Approximate values from a learned model for possibly hypothetical materials (not first-principles results)

## Ca2AgIn (P-4m2)
ML-r2SCAN results
ε2^inter(3 eV): 6.83

## Rb2LaIO6 (Cm)
ML-r2SCAN results
energy spacing of the two uppermost valence bands: 0.035 eV